{"compound": "Sm3Co11B4", "space_group": "P6/mmm", "method": "ML-DFT (r2SCAN)", "imaginary part of the dielectric function at 633 nm": 23.2}
{"compound": "Hf1 Mg2 Pt1", "space_group": "P2₁/m", "method": "ML-DFT (r2SCAN)", "imaginary part of the dielectric function at 633 nm": 18.3}
{"compound": "La2 Pd1 Rh3 Si4", "space_group": "P4̄m2", "method": "ML-DFT (r2SCAN)", "imaginary part of the dielectric function at 633 nm": 10.8}
{"compound": "Mg13 Sb14", "space_group": "Im3̄m", "method": "ML-DFT (r2SCAN)", "imaginary part of the dielectric function at 633 nm": 13.4}
{"compound": "In8 Mg12 Sn1 Y2", "space_group": "P3̄m1", "method": "ML-DFT (r2SCAN)", "imaginary part of the dielectric function at 633 nm": 26.9}
{"compound": "Ca2 Pd2 Sr3", "space_group": "C2/m", "method": "ML-DFT (r2SCAN)", "imaginary part of the dielectric function at 633 nm": 7.6}
{"compound": "Ga6 Pt5", "space_group": "Immm", "method": "ML-DFT (r2SCAN)", "imaginary part of the dielectric function at 633 nm": 14.7}
{"compound": "Be2 Ca3 Zn4", "space_group": "C2/m", "method": "ML-DFT (r2SCAN)", "imaginary part of the dielectric function at 633 nm": 9.6}
{"compound": "HfSc24C2S12N9", "space_group": "P2/c", "method": "ML-DFT (r2SCAN)", "imaginary part of the dielectric function at 633 nm": 4.9}
{"compound": "Mn1 Nb1 Ti1", "space_group": "Fmmm", "method": "ML-DFT (r2SCAN)", "imaginary part of the dielectric function at 633 nm": 27.5}
{"compound": "Lu2 N7 Nb1 Sc10 Zr3", "space_group": "I4/m", "method": "ML-DFT (r2SCAN)", "imaginary part of the dielectric function at 633 nm": 12.2}
{"compound": "Ag2 Al2 Sr1", "space_group": "P4/nmm", "method": "ML-DFT (r2SCAN)", "imaginary part of the dielectric function at 633 nm": 12.7}
{"compound": "CrHf4Pd5", "space_group": "P4/mmm", "method": "ML-DFT (r2SCAN)", "imaginary part of the dielectric function at 633 nm": 10.7}
{"compound": "Al11 Ba1 Ge1", "space_group": "C2/m", "method": "ML-DFT (r2SCAN)", "imaginary part of the dielectric function at 633 nm": 30.1}
{"compound": "Fe7 Ni3 Pb1 Sn14", "space_group": "Pmmm", "method": "ML-DFT (r2SCAN)", "imaginary part of the dielectric function at 633 nm": 26.5}
{"compound": "N2 Sn2 Sr3", "space_group": "P2₁/m", "method": "ML-r2SCAN+rVV10", "imaginary part of the dielectric function at 633 nm": 5.1}
{"compound": "C1 Ni3 Sm5", "space_group": "P2₁/m", "method": "ML-DFT (r2SCAN)", "imaginary part of the dielectric function at 633 nm": 20.6}
{"compound": "Ca10TlGa6", "space_group": "P-31m", "method": "ML-DFT (r2SCAN)", "imaginary part of the dielectric function at 633 nm": 14.2}
{"compound": "Al2 Ir1 Ni1 Sn2 Y3", "space_group": "Amm2", "method": "ML-DFT (r2SCAN)", "imaginary part of the dielectric function at 633 nm": 17.7}
{"compound": "In2 Rh8 Se1", "space_group": "P4/mmm", "method": "ML-DFT (r2SCAN)", "imaginary part of the dielectric function at 633 nm": 26.6}
{"compound": "Au4 Ga1 P10", "space_group": "P4̄2₁m", "method": "ML-DFT (r2SCAN)", "imaginary part of the dielectric function at 633 nm": 9.0}
{"compound": "La3ZrTa8P12", "space_group": "P2", "method": "ML-DFT (r2SCAN)", "imaginary part of the dielectric function at 633 nm": 17.7}
{"compound": "Cu1 Ir2 Ni1", "space_group": "P4/nmm", "method": "ML-DFT (r2SCAN)", "imaginary part of the dielectric function at 633 nm": 32.0}
{"compound": "ZrSc8Nb2Bi6Ir5", "space_group": "Cmmm", "method": "ML-DFT (r2SCAN)", "imaginary part of the dielectric function at 633 nm": 20.0}